amorphous Co63B26Ir11
functional: ML-r2SCAN meta-GGA
remark: a learned potential made the glass; the modulus is about 15% above a fully relaxed glass's
modulus of elasticity in tension: 187 GPa

crystalline RuW on amorphous ZrO2 with 2 O/nm² between them
functional: ML-r2SCAN meta-GGA
remark: a learned potential made the glass
ideal work of separation with unrelaxed surfaces: 3.01 J/m²